Estimated by a model fitted to DFT

At the ML-predicted r²SCAN level, interstitial vanadium diffusion in 4H-silicon carbide (singly positive) shows a migration barrier of 2.95 eV.

According to ML-HSE, the Y–N complex (YGa–NAs) in cubic gallium arsenide has a binding energy of the complex (neutral pair from neutral constituents, isolated defects minus complex) of 0.69 eV.

At the ML-predicted HSE level, the Be–S complex (Be$_\text{i}$–S$_\text{O}$) in sinoite (disilicon dinitride oxide) (remark: shallow levels aren't counted) shows a (2+/0) CTL above the VBM of 3.61 eV.

At the ML-estimated HSE level, the Sc–Lu complex (ScHf–LuHf) in HfO$_{2}$ (hafnium oxide) (Pca2$_{1}$) shows a binding energy of the complex (E$_{F}$ = E$_{v}$ + E$_{g}$/2, isolated defects minus complex) of -0.15 eV.

According to ML-estimated HSE, a vanadium interstitial defect adjacent to a Ta-on-B substitution in h-boron nitride (P6$_{3}$/mmc) has a binding energy of the complex (E$_{F}$ = E$_{v}$ + E$_{g}$/2, isolated defects minus complex) of 1.44 eV.

At the ML-estimated HSE level, La on In's site next to Ti on In's site in CuAu-I ordered InGaAs2 (P-4m2) (an ordered alloy) shows a binding energy of the complex (neutral pair from neutral constituents, isolated defects minus complex) of 0.07 eV.

At the estimated HSE level, the N–Fe complex (N$_\text{i}$–Fe$_\text{Al}$) in wurtzite aluminum nitride shows a binding energy of the complex (Fe$_\text{Al}$ (q = 0) + N$_\text{i}$ (q = -1) -> (Fe$_\text{Al}$–N$_\text{i}$) (q = -1), isolated defects minus complex) of 0.95 eV.

According to estimated HSE, the Sr–Fe complex (SrGa–FeGa) in β-gallium oxide has a binding energy of the complex (Fermi level at the host's own trapped hole's level, isolated defects minus complex) of 0.21 eV.